{"formula": "AuCdB₅O₁₀", "sg": "#14", "xc": "ML-r2SCAN meta-GGA", "F_vib(1000 K) [meV/atom]": -96}
{"formula": "Ba2MgIrO6", "sg": "I4/m", "xc": "ML-r2SCAN meta-GGA", "F_vib(1000 K) [meV/atom]": -259}
{"formula": "Mn₂OBr₂", "sg": "#139", "xc": "ML-r²SCAN+U", "F_vib(1000 K) [meV/atom]": -407}
{"formula": "Mg₅In₂Te₃S₅", "sg": "#12", "xc": "ML-r2SCAN meta-GGA", "F_vib(1000 K) [meV/atom]": -393}
{"formula": "Sr₂TlF₆", "sg": "#64", "xc": "ML-r2SCAN meta-GGA", "F_vib(1000 K) [meV/atom]": -359}
{"formula": "CaMn₂FeSi₂O₉", "sg": "#5", "xc": "ML-r²SCAN+U", "F_vib(1000 K) [meV/atom]": -180}
{"formula": "Sr₂MgFe(CO₃)₄", "sg": "#2", "xc": "ML-r²SCAN+U", "F_vib(1000 K) [meV/atom]": -152}
{"formula": "CaPt₃Sb", "sg": "#129", "xc": "ML-r2SCAN meta-GGA", "F_vib(1000 K) [meV/atom]": -499}
{"formula": "Ti₆Au₂ON", "sg": "#225", "xc": "ML-r2SCAN meta-GGA", "F_vib(1000 K) [meV/atom]": -301}
{"formula": "CoPO₄", "sg": "#63", "xc": "ML-r²SCAN+U", "F_vib(1000 K) [meV/atom]": -134}
{"formula": "YScGe₃", "sg": "#53", "xc": "ML-r2SCAN meta-GGA", "F_vib(1000 K) [meV/atom]": -402}
{"formula": "Zr₈H₄CuN₄CoS₄", "sg": "#131", "xc": "ML-r²SCAN+rVV10", "F_vib(1000 K) [meV/atom]": -209}
{"formula": "Mg₂IrO₄", "sg": "#91", "xc": "ML-r2SCAN meta-GGA", "F_vib(1000 K) [meV/atom]": -181}
{"formula": "LaPtBi", "sg": "#216", "xc": "ML-r2SCAN meta-GGA", "F_vib(1000 K) [meV/atom]": -543}
{"formula": "Ba₂NCl", "sg": "#166", "xc": "ML-r²SCAN+rVV10", "F_vib(1000 K) [meV/atom]": -461}
{"formula": "Cu2FeAlO5", "sg": "P2/c", "xc": "ML-r²SCAN+U", "F_vib(1000 K) [meV/atom]": -192}
{"formula": "Ni(O₂)F", "sg": "#20", "xc": "ML-r²SCAN+U", "F_vib(1000 K) [meV/atom]": -220}
{"formula": "CoAg₂SnAuS₅", "sg": "#187", "xc": "ML-r2SCAN meta-GGA", "F_vib(1000 K) [meV/atom]": -396}
{"formula": "TiMn₂Co", "sg": "#216", "xc": "ML-r2SCAN meta-GGA", "F_vib(1000 K) [meV/atom]": -333}
{"formula": "Cs₂MnSnTe₄", "sg": "#70", "xc": "ML-r²SCAN+rVV10", "F_vib(1000 K) [meV/atom]": -586}
{"formula": "Gd₃Lu₅O₁₂", "sg": "#15", "xc": "ML-r2SCAN meta-GGA", "F_vib(1000 K) [meV/atom]": -261}
{"formula": "Gd₄Hf₂Mn₂Se₉S₃", "sg": "#146", "xc": "ML-r2SCAN meta-GGA", "F_vib(1000 K) [meV/atom]": -446}
{"formula": "CaTaF₇", "sg": "#11", "xc": "ML-r2SCAN meta-GGA", "F_vib(1000 K) [meV/atom]": -268}
{"formula": "Cr₂HfS₄", "sg": "#12", "xc": "ML-r2SCAN meta-GGA", "F_vib(1000 K) [meV/atom]": -332}
{"formula": "BeAl2Cu6GeTe10", "sg": "I-4m2", "xc": "ML-r2SCAN meta-GGA", "F_vib(1000 K) [meV/atom]": -445}
{"formula": "Rb₂NaVO₄", "sg": "#4", "xc": "ML-r2SCAN meta-GGA", "F_vib(1000 K) [meV/atom]": -323}
{"formula": "HfMoO4", "sg": "Imma", "xc": "ML-r²SCAN+U", "F_vib(1000 K) [meV/atom]": -205}
{"formula": "La3Ga3Cr2O12", "sg": "Ia-3d", "xc": "ML-r²SCAN+U", "F_vib(1000 K) [meV/atom]": -212}
{"formula": "La₃FeO₆", "sg": "#36", "xc": "ML-r²SCAN+U", "F_vib(1000 K) [meV/atom]": -275}
{"formula": "Y₂C", "sg": "#194", "xc": "ML-r2SCAN meta-GGA", "F_vib(1000 K) [meV/atom]": -336}
{"formula": "Gd₂GeO₅", "sg": "#62", "xc": "ML-r2SCAN meta-GGA", "F_vib(1000 K) [meV/atom]": -233}
{"formula": "Ag₈TaNb₇O₂₄", "sg": "#146", "xc": "ML-r2SCAN meta-GGA", "F_vib(1000 K) [meV/atom]": -287}